Surrogate-model predictions

At the ML-predicted r2SCAN+rVV10 level, Sb2Te(0001) on top of BiNbO4(010) (remark: this method failed a lab check: work of separation) shows a separation work of 0.24 J/m².
According to ML-predicted r2SCAN+rVV10, Ti(10-10) on top of Co2FeAl(100) has a separation work of 5.52 J/m².
According to ML-predicted r2SCAN+rVV10, HfSi2(021) on top of ThRh3(110) has a separation work of 4.68 J/m².
According to ML-predicted r2SCAN+rVV10, Pca21 ZrO2(210) on R-3c InF3(01-12) has a separation work of 1.53 J/m².
At the ML-predicted r2SCAN+rVV10 level, Zr(0001) on YAlO3(001) (orthorhombic perovskite structure) (remark: this method failed a lab check: a work of adhesion's change between two substrates) shows an ideal work of separation (W_sep) of 2.37 J/m².
According to ML-predicted r2SCAN+rVV10, Pm-3m TiIr3(110) on Fm-3m Cu(110) has a separation work of 4.03 J/m².
According to ML-predicted r2SCAN+rVV10, Fm-3m TiN(100) on F-43m CdTe(110) (remark: this method failed a lab check: work of separation) has a separation work of 0.43 J/m².
According to ML-predicted r2SCAN+rVV10, SrPd5(0001) on top of Ba2PCl(0001) (remark: this method failed a lab check: work of separation) has a separation work of 0.81 J/m².
At the ML-predicted r2SCAN+rVV10 level, ScTe(10-10) on top of Sr2PdO3(001) (remark: this method failed a lab check: work of separation) shows a separation work of 0.31 J/m².
According to ML-predicted r2SCAN+rVV10, a Be(0001) coating on Ti-terminated CaTiO3(010) (orthorhombic perovskite type) (remark: this method failed a lab check: a work of adhesion's change between two substrates) has an ideal work of separation (W_sep) of 1.55 J/m².
According to ML-predicted r2SCAN+rVV10, Na(110) on top of In(101) has a separation work of 0.92 J/m².
According to ML-predicted r2SCAN+rVV10, Ir(111) on TiO2-ended BaTiO3(001) (cubic perovskite structure) (remark: this method failed a lab check: a work of adhesion's change between two substrates) has an ideal work of separation (W_sep) of 1.71 J/m².